Machine-learning estimates

## Ra1 Sn2 (P4_2/m)
ML-DFT (r2SCAN) results
intraband plasma frequency: 1.0 eV